# Surrogate-model predictions for materials that may not exist (not calculations)

When LuMg(100)/Ga₂AsP(001) [zincblende (100)] is calculated with ML-r2SCAN+rVV10 with HSE06 band edges (remark: this method failed a lab check), the n-type SBH is 0.93 eV. We ran ML-r2SCAN+rVV10 with HSE06 band edges on Pm-3m ScPt3(110) on F-43m GaN(110) (remark: this method failed a lab check) and found that its n-type SBH is 1.14 eV. When LuIr₂(111)/La₄Ti₃O₁₂(011̄2), coincidence cell 2 is calculated with ML-r2SCAN+rVV10 with HSE06 band edges (remark: this method failed a lab check), the n-type SBH is 0.90 eV. We ran ML-r2SCAN+rVV10 with HSE06 band edges on Sb(011̄5)/La₄Ti₃O₁₂(0001) (remark: this method failed a lab check) and found that its n-type SBH is 2.18 eV.